Values estimated by a neural network for materials that may not exist:

compound & space group & functional & result \\
\hline
cubic SrTiO$_{3}$ (100)/tetragonal CuBSe$_{2}$ (110) stack & - & ML-r2SCAN+rVV10 & minimum distance across the interface d$_{min}$ 1.96 angstrom \\
InSc$_{2}$Ti & I4/mmm & ML-DFT (r2SCAN) & elastic stiffness constant C$_{66}$ 66.1 GPa \\
In$_{4}$Pd$_{15}$V & P4/mmm & ML-DFT (r2SCAN) & density 11.1 g cm⁻³ \\
AgFe$_{4}$Y$_{5}$ & P4/mmm & ML-DFT (r2SCAN) & volume-normalized absorption cross section of a small nanosphere in water (400–700 nm) 20.1 μm²/μm³ \\